Machine-learning estimates, not calculations

a rhombohedral IrF3(10-14)/monoclinic MgWO4(010) junction was studied in surrogate r2SCAN+rVV10, where its work of separation equals 1.7 J/m².

Pm-3n Nb3Pt(110) on Pnma YAlO3(001) was studied in surrogate r2SCAN+rVV10 (remark: this method failed a lab check: work of separation), where its work of separation equals 2.2 J/m².

Within surrogate r2SCAN+rVV10, a monoclinic Pd5B2(100)/trigonal Ta2C(10-10) junction is found to have a work of separation of 4.9 J/m².

an orthorhombic PtGe(001)/cubic BaO(100) junction was studied in surrogate r2SCAN+rVV10 (remark: this method failed a lab check: work of separation), where its work of separation equals 1 J/m².

a face-centered cubic Pd(111)/cubic Co2MnGa(111) junction was studied in surrogate r2SCAN+rVV10, where its work of separation equals 4.5 J/m².

a fcc Cu(100)/rhombohedral RbLaSe2(11-20) junction was studied in surrogate r2SCAN+rVV10 (remark: this method failed a lab check: work of separation), where its work of separation equals 1 J/m².

Within surrogate r2SCAN+rVV10, a hexagonal Pm(0001)/monoclinic TaSe3(10-1) junction is found to have a work of separation of 2.6 J/m².

Within surrogate r2SCAN+rVV10, a tetragonal Ti5Si4(001)/β-Co(100) junction is found to have a work of separation of 4.6 J/m².